ML estimates for materials that may not exist (not calculations).

## Ca2Cu(BO3)2 [Ccce], (100) face
ML-r²SCAN results
valence band maximum below the vacuum level: 5.83 eV

## RbZrAsO5 [Pnma], (102) face
ML-r²SCAN results
valence band maximum below the vacuum level: 5.44 eV